{"formula": "AuBiLa6CN", "sg": "P2", "xc": "ML-r²SCAN+rVV10", "G-modulus [GPa]": 26.8}